Estimates, from a fitted model

Columns: ML-estimated lattice constant [ångströms]; ML-estimated atomic volume [Å³]; ML-estimated thermal conductivity [W/m·K]
Mn₃Sb₂Ge₃O₁₂ (space group No. 230), 10.46, 12.98, 2.14
ZrMn10H2 (space group I4/mmm), 6.68, 11.91, 7.1
CrGd₄Pd (space group No. 216), 11.45, 26.5, 1.24
Hf₅.₄Zr₃.₆Mo₄NiO₀.₈₄ (space group No. 194), 8.15, 18.72, 8.3
ErMnBiO₄ (space group No. 166), 4.945, 14.27, 1.86
Ca₂Au₂Mg (space group No. 127), 8.27, 24.3, 39.9
Re₀.₈As₀.₂Ti₂ (space group No. 194), 6.199, 15.86, 12.7
Mg₄TiGa₁₂HO₂₄ (space group No. 186), 5.789, 10.13, 4.53
Er2WO6 (space group I-4c2), 6.167, 12.40, 2.91
Ta₃Te (space group No. 223), 5.298, 18.11, 14.9
P2H4WO3 (space group P3221), 6.70, 12.42, 3.46
Y₂CuPtO₅ (space group No. 127), 7.36, 12.62, 3.36
Ba2MnZn2P2O2 (space group I4/mmm), 4.109, 18.63, 1.97
Nd₁₂Zr₉Zn₄H₆S₄ (space group No. 160), 5.329, 21.0, 5.2
LiAgSe (space group No. 194), 5.070, 19.32, 1.05
PdPb₂S₂Cl₂ (space group No. 139), 7.55, 25.0, 0.92
Dy₀.₃₈Y₀.₆₂MnO₃ (space group No. 185), 6.49, 12.42, 3.37
SrAlSnP₃O₁₂ (space group No. 148), 7.78, 12.65, 2.44
Fe0.73Ni2.27P (space group I-4), 10.35, 11.29, 3.79
Cu₂Zn₀.₂₂Fe₀.₇₈GeS₄ (space group No. 121), 5.532, 18.63, 2.89
PrHO (space group No. 129), 5.368, 14.54, 3.10
Cu1.2Fe0.8AgSe2 (space group I4/mmm), 4.907, 19.34, 0.86
Al5As2Zn (space group P63/mmc), 7.03, 19.31, 9.8
ScFe4.8Co1.2Ge6 (space group P6/mmm), 5.026, 13.68, 4.74
BCe₃O₉W (space group No. 173), 9.42, 13.19, 1.66
Ca₃Zn₃Se₀.₀₆Te₁.₉₄O₁₂ (space group No. 230), 10.39, 12.51, 2.54
Tb₃Co₂₉Si₄Ir₁₀ (space group No. 129), 9.26, 12.93, 9.0
SSc₂Se₃Zn (space group No. 227), 10.83, 22.7, 2.27
Fe₀.₄₈Sr₂.₅₂Sn₀.₇₅Sb₀.₂₅ (space group No. 194), 9.14, 34.6, 0.60
Ge0.543Sn0.405Mn0.0515Hg0.0005Te (space group Fm-3m), 6.78, 29.1, 1.05
Li₂CrB₂Fe₅ (space group No. 127), 8.02, 10.67, 8.9
Nd₄As₆H₃C₃O₁₈ (space group No. 199), 10.36, 13.98, 1.40